## Rb3SbO3 (space group P213)
ML-r²SCAN results
magnitude of the hydrostatic piezoelectric strain constant: 0.00 pC/N

## Ag2B2TeSe3 (space group C2)
ML-r2SCAN+rVV10 and r2SCAN results
magnitude of the hydrostatic piezoelectric strain constant: 1.24 pC/N